CrB/Ge(111) contact / ML-r2SCAN with HSE06 band edges (remark: this method failed a lab check) / electron barrier 0.61 eV
PdCu/3C-SiC(110) contact / ML-r2SCAN with HSE06 band edges (remark: this method failed a lab check) / electron barrier 0.64 eV
Hf4CuSi4 on AlN(000-1) / ML-r2SCAN with HSE06 band edges (remark: this method failed a lab check) / electron barrier 2.29 eV
Y5Ge3/Si(111) contact / ML-r2SCAN with HSE06 band edges (remark: this method failed a lab check) / electron barrier 0.25 eV
TiZn2 on AlGaAs2(001) / ML-r2SCAN with HSE06 band edges (remark: this method failed a lab check) / electron barrier 0.83 eV
LaIr5 on GaAs(110) / ML-r2SCAN with HSE06 band edges (remark: this method failed a lab check) / electron barrier 0.59 eV
V3Sn/4H-SiC(000-1) contact / ML-r2SCAN with HSE06 band edges (remark: this method failed a lab check) / electron barrier 1.39 eV
Zr2Pd/Si(111) contact, with Be segregation / ML-r2SCAN with HSE06 band edges (remark: this method failed a lab check) / electron barrier 0.37 eV